Estimates for ideal, clean interfaces

Mo3Si(100) (Pm-3n) on a Si3Ge(110) (P-4m2) [diamond structure (100)] substrate / estimated r2SCAN+rVV10 (remark: this method failed a lab check: work of separation) / work of separation: 3.93 J/m²
V3Sb(100) (Pm-3n) on a SrTl(111) (Pm-3m) substrate / estimated r2SCAN+rVV10 / work of separation: 2.1 J/m²
GaSb(100) (F-43m) on a PbTiO3(210) (P4mm) substrate / estimated r2SCAN+rVV10 / work of separation: 1.03 J/m²
FeP2(101) (Pnnm) on a NdOCl(001) (P4/nmm) substrate / estimated r2SCAN+rVV10 / work of separation: 0.58 J/m²
ScSe(100) (Fm-3m) on a ScRh3(100) (Pm-3m) substrate / estimated r2SCAN+rVV10 / work of separation: 3.18 J/m²
Pm-3m YMg(100) on Cmcm CaAg(010) / estimated r2SCAN+rVV10 / work of separation: 1.42 J/m²
HfSi2(111) (C49 type) with an AgMg(110) overlayer / estimated r2SCAN+rVV10 (remark: this method has passed no lab check, and failed one on pairs that react) / work of separation: 1.99 J/m²
P4/mbm Nb3B2(100) on Pm-3m HfRu(110) / estimated r2SCAN+rVV10 / work of separation: 4.49 J/m²
R3m InSe(0001) on R-3m NiCl2(0001) / estimated r2SCAN+rVV10 / work of separation: 0.22 J/m²
TiCoSb(100) (F-43m) on an Al2O3(100) (C2/m) substrate / estimated r2SCAN+rVV10 / work of separation: 0.82 J/m²
NbIr3(110) (Pm-3m) on a CaSnO3(0001) (R-3) substrate / estimated r2SCAN+rVV10 (remark: this method failed a lab check: work of separation) / work of separation: 1.28 J/m²
MnAl(001) (P4/mmm) on a ScNiSb(100) (F-43m) substrate / estimated r2SCAN+rVV10 (remark: this method failed a lab check: work of separation) / work of separation: 2.77 J/m²